Estimates, from a fitted model

One useful number: NaYb3Sn2O8F2 has an ML-estimated volume per atom V₀ of 12.86 Å³.
RT ML-estimated volume per atom of Cu2H8N2Se3O12: 10.68 Å³